These calculated values have been blurred a little, so none is exact

monoclinic HfO2 in P21/c, Al on Hf's site next to interstitial Cu / approximate HSE06 hybrid DFT / complex binding energy (positive if bound) for (Al_Hf-Cu_i)[-2] from Al_Hf[-1] + Cu_i[-1]: 0.32 eV
wurtzite gallium mononitride in P6_3mc, #186, sulfur–vacancy complex (S_N–V_Ga) / approximate HSE06 hybrid DFT (remark: S_N–v_Ga can rearrange into a lower defect) / complex binding energy (positive if bound) for (S_N-V_Ga)[-1] from S_N[+1] + V_Ga[-2]: 2.88 eV
4H-carborundum, chlorine–silicon complex (Cl_C–Si_C) / approximate HSE06 hybrid DFT / complex binding energy (positive if bound) for EF at the CBM: -0.09 eV
corundum (aluminum(III) oxide), gallium–copper complex (Ga_Al–Cu_i) / approximate HSE06 hybrid DFT / complex binding energy (positive if bound) for (Ga_Al-Cu_i)[+1] from Ga_Al[0] + Cu_i[+1]: -0.12 eV
c-elemental silicon, antimony–oxygen complex (Sb_Si–O_i) / approximate HSE06 hybrid DFT / complex binding energy (positive if bound) for (Sb_Si-O_i)[+1] from Sb_Si[+1] + O_i[0]: -0.02 eV
β-gallium sesquioxide, calcium–vacancy complex (Ca_Ga–V_Ga) / approximate HSE06 hybrid DFT (remark: Ca_Ga–v_Ga(+3) can rearrange into a lower defect; the host may rearrange around Ca_Ga–v_Ga(+3); Ca_Ga–v_Ga can rearrange into a lower defect; v_Ga(+2) can rearrange into a lower defect; the host may rearrange around v_Ga(+2); v_Ga can rearrange into a lower defect) / complex binding energy (positive if bound) for Fermi level at the host's own trapped hole's level: 1.3 eV